Task: estimate the ML-r²SCAN result for TaMoIn [Fmm2].
Answer: formation enthalpy 0.03 eV/atom

Task: estimate the ML-r²SCAN result for the Ge$_2$MnZr$_2$(100) surface [#127].
Answer: surface energy 1.72 J m⁻²

Task: estimate the ML-r²SCAN result for HfGa24Mo3Ir8 [Immm].
Answer: formation enthalpy -0.39 eV/atom

Task: estimate the ML-r2SCAN+rVV10 result for the Ta$_2$Si(101)–AgMg(110) interface (remark: this method failed a lab check).
Answer: ideal work of separation (W$_{sep}$) 2.61 J m⁻²

Task: estimate the ML-r²SCAN result for InMo$_6$S$_8$ [#148].
Answer: bulk modulus 65 GPa

Task: estimate the ML-r2SCAN+rVV10 result for InSe(0001) (P6$_3$/mmc) on an α-Zn$_2$SiO$_4$(21$\bar{3}$1) substrate, lattice match 2 (remark: this method failed a lab check).
Answer: separation work 0.40 J m⁻²

Task: estimate the ML-r2SCAN+rVV10 result for As$_2$NiRb$_4$ [#9].
Answer: electron effective mass m* 2.36 m0

Task: estimate the ML-r²SCAN result for the NaS$_4$SiSr$_4$(211) surface [#82] (from the bulk band edges).
Answer: E$_{vac}$ − E$_{VBM}$ 3.36 eV

Task: estimate the ML-r2SCAN with hybrid band edges result for the amorphous Zn$_{0.9}$Lu$_{0.1}$O$_{1.05}$–4H-SiC interface (remark: a learned potential made the glass; this method failed a lab check).
Answer: conduction-edge offset (Zn$_{0.9}$Lu$_{0.1}$O$_{1.05}$ relative to 4H-SiC) -1.76 eV

Task: estimate the ML-r2SCAN+rVV10 with HSE06 band edges result for tetragonal CdSnAs$_2$(101) covered by tetragonal PrOCl(001) (remark: 4f levels left out).
Answer: valence band offset (PrOCl relative to CdSnAs$_2$) -3.00 eV

Q: What does ML-r2SCAN+rVV10 give for H$_{10}$K$_2$N$_{10}$O$_8$S$_2$ [#14]?
A: The bulk modulus is 27.2 GPa.

Q: What does ML-r²SCAN give for NbCr2Sn5Ge [I-42m]?
A: The plasma energy ħω_p is 2.16 eV.